Surrogate-model predictions

zircon-type hafnium(IV) silicate, complex formed by a substitutional Al impurity at the Si site and an interstitial Cl atom
functional: ML-HSE
remark: shallow levels aren't counted
ε(1−/0) − Ev: 3.89 eV

sapphire (aluminium oxide), complex formed by a substitutional S impurity at the O site and a substitutional Zr impurity at the Al site
functional: ML-HSE
remark: shallow levels aren't counted
ε(3+/5+) − Ev: 0.2 eV

4H-carborundum, vanadium interstitial migration, charge state +2
functional: estimated r²SCAN
migration barrier: 2.87 eV

orthorhombic nickel monosilicide, In–vacancy pair moving on the Ni sublattice
functional: ML-predicted r²SCAN
migration barrier: 2.45 eV

zinc-blende aluminium arsenide, complex formed by a substitutional Te impurity at the As site and a substitutional Ti impurity at the Al site
functional: ML-predicted HSE
binding energy of the complex for Te_As¹⁺ + Ti_Al¹⁻ -> (Te_As-Ti_Al)⁰ (energy cost of separating the pair): 0.81 eV

β-trisilicon tetranitride, complex formed by a substitutional Ca impurity at the Si site and a substitutional Li impurity at the Si site
functional: estimated HSE
remark: shallow levels aren't counted
ε(4−/3−) − Ev: 3.19 eV

monoclinic ZrO2 [P21/c], Si on Zr's site next to interstitial H
functional: estimated HSE
binding energy of the complex for Si_Zr⁰ + Hᵢ¹⁺ -> (Si_Zr-Hᵢ)¹⁺ (energy cost of separating the pair): 0.7 eV

zinc-blende Si₀.₅Ge₀.₅, complex formed by a substitutional S impurity at the Si site and an interstitial Li atom, an ordered alloy
functional: ML-estimated HSE
binding energy of the complex for S_Si⁰ + Liᵢ¹⁺ + e⁻ -> (S_Si-Liᵢ)⁰ (energy cost of separating the pair): 0.58 eV

wurtzite aluminium nitride, complex formed by a substitutional Cl impurity at the N site and a substitutional P impurity at the Al site
functional: ML-HSE
remark: shallow levels aren't counted
ε(2+/4+) − Ev: 2.3 eV

monoclinic hafnium dioxide, complex formed by a substitutional Be impurity at the Hf site and a substitutional Ca impurity at the Hf site
functional: surrogate HSE
remark: shallow levels aren't counted
ε(2−/1−) − Ev: 1.41 eV

periclase (magnesium monoxide), complex formed by a substitutional Hf impurity at the Mg site and a substitutional Ti impurity at the Mg site
functional: ML-estimated HSE
binding energy of the complex for Hf_Mg²⁺ + Ti_Mg¹⁺ -> (Hf_Mg-Ti_Mg)³⁺ (energy cost of separating the pair): -0.73 eV

bixbyite indium sesquioxide, complex formed by a substitutional Ca impurity at the In site and a substitutional Ti impurity at the In site
functional: surrogate HSE
binding energy of the complex for neutral defects (energy cost of separating the pair): 2.56 eV